Surrogate-model predictions.

Crystal	Symmetry	Functional	Result
barium beryllium oxide BaBeO2	Pmc21, #26	ML-DFT-r2SCAN	optical dielectric constant calculated with r2SCAN 3.44
Sc(SO3)Cl	P-4, #81	ML-DFT-HSE06	high-frequency dielectric constant 3.01